Surrogate-model predictions

Task: estimate the ML-HSE06 result for a complex of Te occupying one C site and Si at a site normally held by C at nearest-neighbour separation in 4H-SiC (remark: shallow levels aren't counted).
Answer: transition level above valence band (+2/0) 2.37 eV

Q: What does ML-estimated HSE06 give for the Nb-on-Hf substitution and the Zr_Hf substitutional defect on neighbouring sites in monoclinic HfO2 [P21/c]?
A: The E_B (neutral) is 0 eV.

Task: estimate the surrogate HSE06 result for B on Ge's site next to N on Si's site in zinc-blende SiGe (an ordered alloy) (remark: shallow levels aren't counted).
Answer: E(0/-1) − E_VBM 0.67 eV

Task: estimate the surrogate r2SCAN result for interstitial Te diffusion in GaAs [F-43m] (zinc-blende, charge 0).
Answer: long-range migration barrier 0.89 eV

Q: What does ML-HSE06 give for interstitial Cl next to an extra, interstitial Ni atom in fluorite CeO2?
A: The stabilization energy of the pair in Cl_i(-1) + Ni_i(0) → Cl_i–Ni_i(-1) is 0.63 eV.

Q: What does estimated HSE06 give for the B_Si-Zr_Si pair in beta-Si3N4?
A: The binding energy for B_Si(-1) + Zr_Si(-2) → B_Si–Zr_Si(-3) is -0.56 eV.

Q: What does surrogate HSE06 give for a Hf_Al substitution next to In in place of one Al atom in wurtzite AlN [P63mc]?
A: The binding energy with the Fermi level at the conduction band's bottom is 0.45 eV.

Q: What does ML-predicted HSE06 give for the nearest-neighbour pair of a single C interstitial and O substituting for Si in Si-I (remark: shallow levels aren't counted)?
A: The transition level above valence band (+1/0) is 0.26 eV.

Q: What does surrogate HSE06 give for In on Zn's site next to interstitial Co in wurtzite ZnO [P63mc]?
A: The binding energy (Fermi level at mid-gap) is -0.61 eV.

Q: What does ML-estimated HSE06 give for a Be atom occupying a Zn site paired with a H interstitial in ZnTe [F-43m] (remark: shallow levels aren't counted)?
A: The ε(+1/-1) − E_V is 1.13 eV.

Q: What does surrogate HSE06 give for the nearest-neighbour pair of the Ti_W substitutional defect and a single Ge atom replacing W in 2H-WSe2?
A: The neutral binding energy is 0.01 eV.

Q: What does estimated HSE06 give for the Mg_In-Sn_Ga pair in InGaZnO4 [P2/m] (an ordered alloy) (remark: shallow levels aren't counted)?
A: The +1/0 ionization level above the VBM is 0.16 eV.

Task: estimate the surrogate r2SCAN result for the +1 state of interstitial F atoms in MoS2 [P63/mmc] (bulk 2H).
Answer: activation energy for migration 1.12 eV

Q: What does estimated HSE06 give for nitrogen substituting for oxygen next to zinc on the silicon site in α-quartz SiO2?
A: The energy gain upon N_O(+1) + Zn_Si(0) → N_O–Zn_Si(+1) is 3.31 eV.

Task: estimate the ML-estimated HSE06 result for B on Ga's site next to interstitial Na in wurtzite GaN.
Answer: binding energy (positive if they attract) (Fermi level at the conduction band's bottom) 0.26 eV

Q: What does surrogate HSE06 give for interstitial Mn next to interstitial O in monoclinic ZrO2 [P21/c]?
A: The defect-pair binding energy for Mn_i(+2) + O_i(-2) → Mn_i–O_i(0) is 1.38 eV.

Task: estimate the ML-predicted r2SCAN result for Cr on interstitial sites carrying total charge +1 in zinc-blende CdTe.
Answer: energy barrier for diffusion (excluding formation) 0.47 eV

Q: What does surrogate HSE06 give for S on N's site next to Sn on B's site in bulk hexagonal BN?
A: The charge-neutral pair binding energy is 3.55 eV.

Q: What does ML-estimated HSE06 give for the Mg_Si-F_i complex in sinoite (Si2N2O)?
A: The energy gain upon Mg_Si(0) + F_i(-1) → Mg_Si–F_i(-1) is 1.64 eV.

Task: estimate the surrogate HSE06 result for Nb occupying one Al site adjacent to substitutional Fe on the Al site in α-Al2O3 [R-3c].
Answer: fixed-charge binding energy for Fe_Al(-2) + Nb_Al(-1) → Fe_Al–Nb_Al(-3) 0.41 eV

Q: What does ML-predicted HSE06 give for a complex of substitutional arsenic on the oxygen sublattice and a manganese interstitial in litharge-type SnO?
A: The complex binding energy with E_F at mid-gap is 0.95 eV.

Q: What does ML-estimated HSE06 give for a single K atom replacing Hf as a nearest neighbour of one P atom in place of a host Si atom in hafnon (HfSiO4)?
A: The reaction energy gain for K_Hf(-1) + P_Si(+1) → K_Hf–P_Si(0) is 0.81 eV.

Q: What does ML-r2SCAN give for migration of interstitial Ba in MgO [Fm-3m] (rock-salt, charge +2)?
A: The migration barrier is 2.7 eV.

Task: estimate the surrogate HSE06 result for one Cl atom in place of a host Sb atom and the H_i defect side by side in zinc-blende GaSb.
Answer: association energy for Cl_Sb(0) + H_i(-1) → Cl_Sb–H_i(-1) 1.02 eV

Q: What does ML-predicted HSE06 give for one Li atom in place of a host Y atom directly beside Ge occupying one Y site in bixbyite Y2O3?
A: The binding energy for all-neutral constituents is 3.99 eV.

Task: estimate the estimated HSE06 result for the Ca_Hf-Fe_Hf complex in HfZrO4 [Pc] (an ordered alloy) (remark: shallow levels aren't counted).
Answer: transition level for 0/-1 relative to the VBM 1.02 eV

Task: estimate the ML-estimated HSE06 result for the 1NN complex of the Na_Ti substitutional defect with P substituting for Ti in rutile (TiO2).
Answer: binding energy (attraction positive) for Na_Ti(-3) + P_Ti(+1) → Na_Ti–P_Ti(-2) 0.51 eV

Q: What does ML-predicted HSE06 give for interstitial Br in the -1 charge state in orthorhombic YF3?
A: The rate-limiting migration barrier is 0.73 eV.

Q: What does ML-estimated HSE06 give for S_F + V_F complex, q = -2 in CaF2 [Fm-3m] (fluorite-type)?
A: The activation energy for migration is 2.79 eV.

Task: estimate the ML-predicted HSE06 result for arsenic on the tin site next to substitutional carbon on the oxygen sublattice in rutile SnO2.
Answer: neutral complex dissociation energy 2.58 eV

Q: What does ML-predicted r2SCAN give for Si_O + V_O complex in the 0 charge state in hexagonal La2O3?
A: The energy barrier for diffusion (excluding formation) is 2.39 eV.